crystalline Ti3ZrN4 on amorphous HfO2 with 7 O/nm² between them
functional: ML-r²SCAN
remark: a learned potential made the glass
ideal work of separation with unrelaxed surfaces: 4.63 J m⁻²

Mg3Ni2 (C2/c)
functional: ML-r²SCAN
Drude plasma energy ħΩ_p: 4.14 eV

BaCaCuNi₄Ge₇ (I4₁22)
functional: ML-r²SCAN
bulk resistivity at room temperature: 41.6 μΩ·cm

SrMo3O10 (P21/c), interstitial Sr, in the growth that favours it most
functional: ML-r2SCAN with HSE06 band edges
remark: further charges may be stable
E_form (EF at midgap): 1.03 eV

(ZrO₂)₀.₇₆₃(SiO₂)₀.₁₆₁(Nb₂O₅)₀.₀₇₅ glass
functional: ML-r2SCAN+rVV10
remark: a learned potential made the glass
per-atom formation energy: -3.42 eV per atom

SrLaZnSbO6 (Pc)
functional: ML-r²SCAN
shear modulus: 62 GPa

HfO(SO₄) (Pnma)
functional: ML-r2SCANh
remark: without LO-TO splitting
highest-frequency Γ mode without LO–TO splitting: 1293 cm^-1

YSr4Zn2 (Cmmm)
functional: ML-r²SCAN
shear modulus: 11.8 GPa

BaLu₈Ag₇F₄₇ (R3m)
functional: ML-r²SCAN
hole effective mass: 15.6 mₑ

I4/mmm In(001) on P2/c ScNbO4(010)
functional: ML-r2SCAN+rVV10 with HSE06 band edges
remark: this method failed a lab check
Schottky barrier Φn: 0.88 eV

WFe₂GaSi₅ (C2)
functional: ML-r²SCAN
bulk elastic modulus: 192 GPa

In0.6875Al0.3125As0.625P0.375/AlAs0.3125P0.625Sb0.0625 on MgS0.625Te0.375(110)
functional: ML-HSE06 + spin-orbit coupling
remark: this method failed a lab check
VBM of In₀.₆₈₇₅Al₀.₃₁₂₅As₀.₆₂₅P₀.₃₇₅ relative to AlAs₀.₃₁₂₅P₀.₆₂₅Sb₀.₀₆₂₅: 0.08 eV

Hg2PaBr5 (I4/mmm)
functional: ML-r2SCAN+rVV10
Drude plasma energy ħΩ_p: 2.41 eV

Ba₉As₂Se₆ (Cmcm)
functional: ML-r2SCAN+rVV10
electron effective mass m*: 0.49 mₑ

Hf₂GeO₆ (P3̄1c), As_Ge defect, at the chemical potential limit most favorable to the defect
functional: ML-r2SCAN with HSE06 band edges
remark: further charges may be stable
E_form (EF at midgap): 0.40 eV

(Al₂O₃)₀.₂₅(MgO)₀.₄₇₅(GeO₂)₀.₂₇₅ glass
functional: ML-HSE06
remark: a learned potential made the glass
estimated electronic gap counting tail states: 4.73 eV

Ca3Mg3Zr4Al6Si2N18 (P-1)
functional: ML-HSE06
estimated band gap: 3.05 eV

BaMn₂(P₂O₇)₂ (P1̄)
functional: ML-r2SCAN+U
electron effective mass m*: 4.1 mₑ

ZnAl₂Ga₂As₄Te (P1), (31̄0)-oriented surface
functional: ML-r2SCAN+rVV10
specific surface energy: 0.77 J m⁻²

BiSc(BO₃)₂ (R3̄)
functional: ML-r²SCAN
static dielectric constant: 21.2

Sr2GdPd3 (Cmmm)
functional: ML-r2SCAN+rVV10
E_form: -0.62 eV per atom

Y₂Al₂₀V₂BiAu₄ (Pm)
functional: ML-r²SCAN
estimated band gap: 0.00 eV

Hf₂TaN₂ (P4/nmm), (111)-oriented surface
functional: ML-r²SCAN
work function φ: 3.15 eV

Sr3Si4Bi3Mo6As2 (C2), (10-1) surface
functional: ML-RPBE
Ead of H using RPBE: -0.26 eV

InAs(100) with a WNi₄ overlayer
functional: ML-r2SCAN with HSE06 band edges
remark: this method failed a lab check
Schottky barrier Φn: -0.30 eV

Ti2ReBe (Pmma)
functional: ML-r2SCAN, quasi-harmonic to first order
mean linear thermal expansion coefficient at 300 K from r2SCAN: 6.8 ×10⁻⁶ K⁻¹

ThP₂O₇ (P2₁)
functional: ML-r²SCAN
hole effective mass: 8.9 mₑ

Li(NH3)2NH2 (C2221)
functional: ML-r2SCAN+rVV10
electron effective mass m*: 0.56 mₑ

Cs3ZnH5 (I4/mcm), Mn on Zn's site
functional: ML-r2SCAN with HSE06 band edges
remark: further charges may be stable
(0/1+) CTL above the VBM: 0.69 eV

CuAu(101) on C(0001) (graphite structure)
functional: ML-r2SCAN+rVV10
remark: this method failed a lab check
work of separation: 0.47 J m⁻²

La₂TiN₃ (C2/c), (010)-oriented surface
functional: ML-GGA-PBEsol
work function φ: 2.24 eV

NaV3S4 (Pmma)
functional: ML-r²SCAN
estimated band gap: 0.14 eV